# A fitted model's guesses for materials that may not exist (not calculations)

ML-r²SCAN run on CaYO4 [Cm] finished: average linear thermal expansion coefficient at 300 K = 11.4 10⁻⁶/K
ML-r2SCAN, quasi-harmonic to first order run on Ce2Cr7P2C2N3 [Fmm2] finished: direction-averaged linear expansion coefficient αL(300 K) computed with the r2SCAN functional = 8.0 10⁻⁶/K
ML-r2SCAN, quasi-harmonic to first order run on CaRuO4 [I41/a] finished: direction-averaged linear expansion coefficient αL(300 K) computed with the r2SCAN functional = 9.4 10⁻⁶/K
ML-r²SCAN run on ZnAlPS [R3m] finished: average linear thermal expansion coefficient at 300 K = 5.6 10⁻⁶/K
ML-r2SCAN, quasi-harmonic to first order run on ZnBiO2Cl [P21/m] finished: direction-averaged linear expansion coefficient αL(300 K) computed with the r2SCAN functional = 12.9 10⁻⁶/K
ML-r2SCAN, quasi-harmonic to first order run on BiYLa [P4/nmm] finished: direction-averaged linear expansion coefficient αL(300 K) computed with the r2SCAN functional = 11.3 10⁻⁶/K
ML-r2SCAN+rVV10, quasi-harmonic to first order run on ZnSn2Sb2 [R-3m] finished: direction-averaged linear expansion coefficient αL(300 K) computed with the r2SCAN functional = 17.4 10⁻⁶/K
ML-r2SCAN+rVV10 run on ordered RuSe0.5S1.5 [R-3] finished: average linear thermal expansion coefficient at 300 K = 7.0 10⁻⁶/K
ML-r²SCAN run on Ti2Si [I4/mcm] finished: average linear thermal expansion coefficient at 300 K = 7.5 10⁻⁶/K
ML-r²SCAN run on C12H7CuN6O2 [P21] finished: average linear thermal expansion coefficient at 300 K = 17.4 10⁻⁶/K
ML-r²SCAN run on SnIn11Zn3V5 [I4/mcm] finished: average linear thermal expansion coefficient at 300 K = 16.3 10⁻⁶/K
ML-r2SCAN, quasi-harmonic to first order run on InGaTeAu [P4mm] finished: direction-averaged linear expansion coefficient αL(300 K) computed with the r2SCAN functional = 19.8 10⁻⁶/K
ML-r2SCAN, quasi-harmonic to first order run on ZnSc3C [Pm-3m] finished: direction-averaged linear expansion coefficient αL(300 K) computed with the r2SCAN functional = 8.4 10⁻⁶/K
ML-r²SCAN run on Au6Sn5 [Pbcm] finished: average linear thermal expansion coefficient at 300 K = 17.8 10⁻⁶/K
ML-r²SCAN run on Mo8Mn3Y2N11 [I4/mmm] finished: average linear thermal expansion coefficient at 300 K = 7.1 10⁻⁶/K
ML-r2SCAN, quasi-harmonic to first order run on Au9Sn3In13Y6Ca6 [C2/m] finished: direction-averaged linear expansion coefficient αL(300 K) computed with the r2SCAN functional = 14.9 10⁻⁶/K
ML-r2SCAN, quasi-harmonic to first order run on thorium monocarbide (ThC) [Fm-3m] finished: direction-averaged linear expansion coefficient αL(300 K) computed with the r2SCAN functional = 9.3 10⁻⁶/K
ML-r2SCAN+rVV10 run on cadmium tin arsenide (CdSnAs2) [I-42d] finished: average linear thermal expansion coefficient at 300 K = 5.1 10⁻⁶/K
ML-r²SCAN run on Pt6IrAl3 [Pc] finished: average linear thermal expansion coefficient at 300 K = 9.1 10⁻⁶/K
ML-r²SCAN run on Mg3Zr3Zn3Cu3Ag4 [P3m1] finished: average linear thermal expansion coefficient at 300 K = 15.2 10⁻⁶/K
ML-r2SCAN, quasi-harmonic to first order run on Nb3ZrHfGe4 [P41212] finished: direction-averaged linear expansion coefficient αL(300 K) computed with the r2SCAN functional = 8.0 10⁻⁶/K
ML-r²SCAN run on cerium gallate (CeGaO3) [Pnma] finished: average linear thermal expansion coefficient at 300 K = 8.9 10⁻⁶/K
ML-r2SCAN, quasi-harmonic to first order run on Mg2TiO4 [Fd-3m] finished: direction-averaged linear expansion coefficient αL(300 K) computed with the r2SCAN functional = 6.9 10⁻⁶/K
ML-r2SCAN, quasi-harmonic to first order run on Cr3HgP6Pd22 [P4mm] finished: direction-averaged linear expansion coefficient αL(300 K) computed with the r2SCAN functional = 12.9 10⁻⁶/K